## Rb1 S1 (space group P4<sub>2</sub>/n)
ML-DFT (r2SCAN) results
high-frequency dielectric constant ε<sub>∞</sub>: 3.12

## Ge in Pd at 750 K
ML-DFT (r2SCAN) results
grain boundary segregation free energy: -0.59 eV

## crystalline V3ScN4 on amorphous Al2O3 with 2 O/nm² between them
ML-DFT (r2SCAN) results
remark: a learned potential made the glass; this method failed a lab check
Φ<sub>m</sub>,eff: 4.53 eV

## La1 Sb1 Si1 Zn1 (space group P-4m2)
ML-r2SCAN+rVV10 results
formation energy per atom: -0.63 eV per atom

## Ac1 At2 H1(10-11) (space group R3m)
ML-r2SCAN+rVV10 results
γ<sub>surf</sub>: 0.38 J/m²

## VPt on amorphous Al2O3
ML-DFT (r2SCAN) results
remark: a learned potential made the glass
work of separation with slabs frozen at the interface geometry: 2.13 J/m²

## MgZn(CN2)2 (space group I212121), C vacancy, in the growth that favours it most
ML-r2SCAN with HSE06 band edges results
remark: further charges may be stable
E<sub>form</sub> (E<sub>F</sub> at midgap): 3.64 eV

## As1 Be1 Li1 (space group P4/nmm)
ML-DFT (r2SCAN) results
electronic part of the relative permittivity at the r²SCAN level: 8.3

## Ag1 Mg3 Ra1 S3 Sc1 Te3 (space group Cmcm)
ML-r2SCAN+rVV10 results
formation energy per atom: -1.43 eV per atom

## F2 Ir6 O1 (space group Pnnm)
ML-r2SCAN+rVV10 results
elastic shear modulus: 67 GPa

## amorphous hafnium oxide covered by crystalline Ti<sub>3</sub>MoN<sub>4</sub>
ML-DFT (r2SCAN) results
remark: a learned potential made the glass
work of separation with slabs frozen at the interface geometry: 1.86 J/m²

## AuZr2 (space group R-3m)
ML-DFT (r2SCAN) results
remark: without LO-TO splitting
highest Γ-point phonon frequency: 181 cm^-1